Estimates, from a fitted model

# ML-estimated volume per atom V₀ [Å³]
Ba5Ga3F19, 14.80
Ca2PrFeO6, 12.52
KNd2InS4, 26.8
Si2N2O0.5S0.5, 13.25
P2VO, 13.60
As3H12Li3O19Zn4, 10.38
LiLaP2H4CO7 (P2_1/c, monoclinic), 11.06
BiC9O9Zn3, 15.04
Br2O3Pb2Si, 21.1
KMg3Pd3Ru2Sb5, 21.1
Cs2F6KNa, 19.47
AgB5C5H2, 9.10
CsAgS (I4/mmm), 32.3
Ba14C4Cu2S7, 30.3
Ag0.94Au0.06, 17.05
AgC2O4F2H8Br, 10.82
FeLuNi3, 13.83
Ge2Y (P6_3/mmc, hexagonal), 20.5
GaIrO6Sb, 10.70
Si7Ni3, 13.49
Mg3O8Ta2, 11.20
C2CuS6Tl2, 22.3
AgBrH9N2Zr6, 11.10
TiTl2S0.01N5.99O18 (R-3, rhombohedral), 13.80